Values estimated by a neural network for known or invented materials

When PtTe2 monolayer contacted by Zr(0001) is calculated with ML-r2SCAN+rVV10 with HSE06 band edges (remark: this method failed a lab check), the n-type barrier height is 1.00 eV. When the (100) surface plane of AgInGa4S8 (C2) is calculated with ML-DFT-r2SCAN, the IP is 6.27 eV.